The following values are all machine-learning estimates of the named functional's results, rather than calculations or measurements. Some random noise has been added.

For K(110) deposited over O at 12.2 atoms per nm² on WSi2(001) (molybdenum disilicide structure) (remark: not checked against measurements), surrogate r2SCAN gives the interfacial work of separation (both surfaces relaxed, impurity retained by the one that binds it more strongly) as 1.5 J/m².
In this work, the work of separation (relaxed, with the impurity staying on whichever surface gives the lower energy) for an interface holding Si at an areal density of 8.9 nm^-2 between Sn(100) and rock salt-type SrO(110) (remark: this method failed a lab check: a work of adhesion's change between two substrates) at the surrogate r2SCAN+rVV10 level is 1.16 J/m².
With the surrogate r2SCAN functional, the relaxed work of separation for CoSi2(111) (fluorite structure) coated with NiAl(110), with 11.3 atoms of N per square nanometre at the boundary (remark: not checked against measurements) works out to 1.9 J/m2.
Surrogate r2SCAN | the Bi(0001)/baddeleyite-type ZrO2(001) interface after the addition of an amount of P equivalent to 2.33 ML (remark: not checked against measurements) | relaxed work of separation | 0.1 J/m²
The entry for the Pb(111)/Ta-ended Ta2AlC(0001) (211 MAX structure) interface after the addition of 6.8e14 atoms/cm² of Cl (remark: not checked against measurements) records the surrogate r2SCAN separation energy per unit area (after relaxation, impurity kept on the side that minimizes the energy) as 0.0 J/m².
The value we adopt for the surrogate r2SCAN interfacial work of separation of the interface between Ru(0001) and rock salt-type MgO(110) containing 1.0e15 atoms/cm² of N (remark: not checked against measurements) is about 0.68 J/m2.
In surrogate r2SCAN+rVV10, the impurity-modified work of separation associated with a layer of RuAl(110) on a substrate of Sr-ended orthorhombic perovskite-type SrHfO3(101) with 6.0 atoms of Si per square nanometre sandwiched between them (remark: this method failed a lab check: a work of adhesion's change between two substrates) is 1.91 J/m2.
Our surrogate r2SCAN estimate of the film-substrate work of separation (including relaxation, with the impurity remaining on the surface where it is more stable) for an interface holding 1.3e15 atoms/cm² of S between Na(110) and TaN(001) (rock salt structure) (remark: not checked against measurements) is 0.7 J/m².
In this work, the work of adhesion (energy per area to part the interface into relaxed surfaces, leaving the impurity where the energy is lower) for an interface holding S at 1/3 monolayer coverage between CuAu(101) and Ru-ended RuSi(111) (caesium chloride structure) (remark: not checked against measurements) at the surrogate r2SCAN level is about 0.83 J/m2.
The relaxed work of adhesion obtained with surrogate r2SCAN for Al3Sc(111) on VSi-ended A15-type V3Si(001) with a sheet density of 2.3e14 Cl atoms per cm² between them (remark: not checked against measurements) is 1.2 J/m².
The interfacial work of separation for V(110)/rhombohedral perovskite-type LaAlO3(11-20) with 9.9e14 atoms/cm² of O between film and substrate (remark: not checked against measurements), according to surrogate r2SCAN, is about 1.67 J/m2.
The short answer is that the surrogate r2SCAN relaxed interfacial work of separation for a layer of CuZn(110) on a substrate of La2O3(0001) (A-type sesquioxide structure) with 8.6 atoms/nm² of H sandwiched between them (remark: not checked against measurements) is 0.5 J/m2.
The surrogate r2SCAN+rVV10 functional places the relaxed adhesion energy (work per area to split the interface, minimized over which surface keeps the impurity) for TiN(001)/Ta-ended Ta2AlC(0001) (211 MAX structure) with C at 0.14 monolayer coverage between film and substrate (remark: this method has passed no lab check, and failed one on pairs that react) at 2.4 J/m².
For TiO2-ended cubic perovskite-type SrTiO3(001) coated with Ta(110), with S at 7.2 atoms per nm² at the boundary (remark: this method failed a lab check: a work of adhesion's change between two substrates), we find the surrogate r2SCAN+rVV10 relaxed interfacial work of separation to be 0.58 J/m2.
Question: For the AgMg(110)/ScB2(10-11) (aluminium diboride structure) stack with 2.4e14 atoms/cm² of O between the layers (remark: not checked against measurements), what is the relaxed work of adhesion in surrogate r2SCAN? Answer: 1.4 J/m2.
For the interface between Pt3Sn(111) and InTaO4(010) (wolframite structure) containing an amount of S equivalent to 0.60 ML (remark: this method failed a lab check: a work of adhesion's change between two substrates), the relaxed interfacial work of separation at the surrogate r2SCAN+rVV10 level of theory is about 0.34 J/m2.
Evaluating the relaxed interfacial work of separation for In(101) on Sr-ended SrVO3(001) (cubic perovskite structure) with N at 6.9 atoms per nm² trapped beneath the film (remark: this method has passed no lab check, and failed one on pairs that react) with surrogate r2SCAN+rVV10 gives 0.3 J/m².
In surrogate r2SCAN, the relaxed work of adhesion associated with the Mo(110)/Y2O3(110) (bixbyite structure) interface after the addition of H impurities at 1.3e15 cm⁻² (remark: not checked against measurements) is about 0.70 J/m².
